A fitted model's guesses for real and hypothetical materials (not calculations).

Task: estimate the ML-r2SCAN result for CsSc3O5 (R32).
Answer: clamped-ion dielectric permittivity ε(∞) 3.86

Q: What does ML-HSE06 give for Sc10V4O25 (P-31m)?
A: The clamped-ion dielectric permittivity ε(∞) is 4.49.